Bi2CrO6 (Aea2) by ML-r2SCAN => static relative permittivity 43.0
Hf2TiO6 (No. 136) by ML-r2SCANh => static relative permittivity 44.9
CdRb2Cl4 (No. 62) by ML-r2SCAN and r2SCAN+rVV10 => static relative permittivity 6.35
Sr2PuHf2ZrO10 (Immm) by ML-r2SCANh => static relative permittivity 25.5
RbZnF3 (Pm-3m) by ML-r2SCAN => static relative permittivity 7.9
RuTm3O6 (No. 148) by ML-r2SCAN and HSE06 => static relative permittivity 13.2
TlMnBr3 (No. 62) by ML-r2SCAN+U+rVV10 and PBEsol+U => static relative permittivity 14.7
SnCdMgO4 (No. 2) by ML-r2SCAN => static relative permittivity 10.2
6H-perovskite Ru2YBa3O9 by ML-r2SCAN and HSE06 => static relative permittivity 25.0
Sn3CaSrO8 (No. 36) by ML-r2SCAN => static relative permittivity 12.4
In2ScP3O12 (No. 82) by ML-r2SCAN => static relative permittivity 10.6
RhK2F6 (No. 164) by ML-r2SCAN and HSE06 => static relative permittivity 6.40